Neural-network predictions

Q: What does ML-r2SCAN meta-GGA give for amorphous Si72Mg24La4 oxide (remark: a learned potential made the glass)?
A: The formation energy is -2.95 eV/atom.

Q: What does ML-r2SCAN meta-GGA give for Y3AsP2 [I4/mmm]?
A: The formation energy from the elements is -1.86 eV/atom.

Task: estimate the ML-r2SCAN meta-GGA result for amorphous bismuth calcium oxide (Bi₀.₇₁Ca₀.₂₉O₁.₃₅₅) (remark: a learned potential made the glass).
Answer: DC dielectric constant 19.8

Q: What does ML-HSE06 with spin–orbit coupling give for In0.6875Al0.125Ga0.1875As0.1875P0.8125/In0.8125Al0.125Ga0.0625P on In0.375Al0.625As(001) (remark: this method failed a lab check)?
A: The conduction band offset ΔEc (positive if lower in the first layer) is 0.04 eV.

Task: estimate the ML-r2SCAN meta-GGA result for the (121) surface of MgCd4 [Imma].
Answer: E_vac − EF 3.96 eV

Q: What does an ML model of a dielectric-dependent hybrid with spin–orbit coupling give for SrTiO3/CaZr0.5Ti0.5O3 on SrTiO3(001) (remark: this method failed a lab check)?
A: The valence band offset ΔEv (positive if lower in the second layer) is 0.55 eV.

Task: estimate the ML-r2SCAN meta-GGA result for Y₆Nd₂O₁₀PF [P2/m, No. 10].
Answer: compression modulus 127 GPa

Q: What does ML-r2SCAN with HSE06 band edges give for an O interstitial (Oᵢ) in C₂₂H₃₆CuN₆O₁₂ [P-1, No. 2] (remark: further charges may be stable)?
A: The (+/0) defect level above the top of the valence band is 0.68 eV.